Machine-learning estimates for known or invented materials (not first-principles results):

ML-r²SCAN run on CaBi2Se5 (space group Pbca) finished: κ_min = 0.380 W/(m·K)
ML-r²SCAN run on Y3AuSc2Mg3 (space group P-62m) (remark: probably metallic, and in good metals electrons carry most of the heat) finished: κ_min = 0.561 W/(m·K)
ML-r²SCAN run on AlGa2Cu6Te3Se4S2 (space group P-43m) (remark: probably metallic, and in good metals electrons carry most of the heat) finished: κ_min = 0.590 W/(m·K)
ML-r²SCAN run on AgScS2 (space group R-3m) finished: κ_min = 0.605 W/(m·K)
ML-r²SCAN+rVV10 run on Ba4La2Si2As4Au3 (space group P-3m1) (remark: probably metallic, and in good metals electrons carry most of the heat) finished: κ_min = 0.479 W/(m·K)
ML-r²SCAN run on Ti2AgMg (space group R-3m) (remark: probably metallic, and in good metals electrons carry most of the heat) finished: κ_min = 0.89 W/(m·K)
ML-r²SCAN run on Mg6InSn (space group P4/mmm) (remark: probably metallic, and in good metals electrons carry most of the heat) finished: κ_min = 0.718 W/(m·K)
ML-r²SCAN run on NbZn3Cr3Ni13 (space group Im-3m) (remark: probably metallic, and in good metals electrons carry most of the heat) finished: κ_min = 1.33 W/(m·K)
ML-r²SCAN run on SrPdSb (space group P63/mmc) (remark: probably metallic, and in good metals electrons carry most of the heat) finished: κ_min = 0.479 W/(m·K)
ML-r²SCAN run on Te6MoRu5 (space group Immm) (remark: probably metallic, and in good metals electrons carry most of the heat) finished: κ_min = 0.616 W/(m·K)
ML-r²SCAN run on Zr3NiAl3Ge2 (space group P-62m) (remark: probably metallic, and in good metals electrons carry most of the heat) finished: κ_min = 1.09 W/(m·K)
ML-r²SCAN+rVV10 run on PAlSe (space group P21/m) finished: κ_min = 0.532 W/(m·K)
ML-r²SCAN run on Y2Mg2CuAu2Zn (space group P-4m2) (remark: probably metallic, and in good metals electrons carry most of the heat) finished: κ_min = 0.566 W/(m·K)
ML-r²SCAN run on Mg8In4SiGe4P3 (space group P21/m) (remark: probably metallic, and in good metals electrons carry most of the heat) finished: κ_min = 0.725 W/(m·K)
ML-r²SCAN run on SrMg2Au2Co2 (space group R-3m) (remark: probably metallic, and in good metals electrons carry most of the heat) finished: κ_min = 0.588 W/(m·K)
ML-r²SCAN run on Sr2ScInS5 (space group Cmc21) finished: κ_min = 0.675 W/(m·K)